# Machine-learning estimates (not calculations)

* LaPtMg (P-62m): ML-DFT (r2SCAN) interband ε2 (3 eV) 8.1
* Mg9Ge2Sn (P4/mmm): ML-DFT (r2SCAN) resistivity times mean free path 15.1 ×10⁻¹⁶ Ω m²
* triclinic CsRh₅O₈ (No. 2): ML-DFT (r2SCAN) predicted least direct gap with spin-orbit coupling 1.04 eV
* CaSnO3 (Pm-3m): ML-DD-r²SCANH with spin-orbit coupling excess of the least direct gap over the band gap by DD-r2SCANH 0.582 eV